Estimates for ideal, clean interfaces

{"formula": "Pnma TiSi(001) on P63mc ZnO(0001)A", "xc": "ML-estimated r2SCAN+rVV10", "remark": "this method failed a lab check: work of separation", "work of separation W_sep [J m⁻²]": 2.41}